At the ML-r2SCAN with HSE06 band edges level, a substitutional Tb impurity at the Y site (Tb_Y) in rhombohedral Na₄Se₈Ti₃Y [R-3m] (in the growth environment that most promotes this defect) (remark: further charges may be stable) shows an E_form (E_F at midgap) of -0.04 eV.
According to an ML model of the study of adsorption in HSE06 (starting from r2SCAN's structures), the orthorhombic AgIn₄S₂₀Ti₉(011) surface [Imm2] has a H adsorption energy (HSE06) of -0.16 eV.
At the ML-r2SCAN+rVV10 with HSE06 band edges level, Li on Ca's site in Ca3AsCl3 [Pm-3m] (remark: further charges may be stable) shows a trap level E_t − E_v (0/-) of 0.54 eV.
According to ML-r2SCAN meta-GGA, Sc9Nb2Co3Ge13 [Imm2] has a plasma energy ħω_p of 1.80 eV.
According to ML-r2SCAN+rVV10, Si₀.₃₈Ba₀.₃₇P₀.₂₅O₁.₇₅₅ glass (remark: a learned potential made the glass) has an elastic modulus of 46.2 GPa.
At the ML-r2SCAN+rVV10 level, Ge₅Se₄₇Te₃₅Ti₁₃ glass (remark: a learned potential made the glass) shows a mass density (ρ) of 4.85 g cm⁻³.
According to ML-DFT-LDA, NiAg3Pb4 [P21/m] has a ΔE_f of 0.04 eV per atom.
At the ML-r2SCAN with HSE06 band edges level, a film of ruthenium dioxide on N-terminated diamond(111) (remark: this method failed a lab check) shows a barrier height Φ_Bn of 2.83 eV.
At the ML-r2SCAN meta-GGA level, Ba6InN [C2/m] shows an average linear thermal expansion coefficient at 300 K of 18.3 ppm/°C.
At the ML-r2SCAN meta-GGA level, Rh in Ru at 600 K shows a GB segregation free energy of -0.19 eV.
At the ML-r2SCAN+rVV10 level, the (100) surface of CdTe2 [Pna21] shows a surface formation energy of 0.32 J/m².
At the ML-r2SCAN meta-GGA level, rhombohedral Co₄CuRu₂Si [R-3m] shows a shear modulus G of 87 GPa.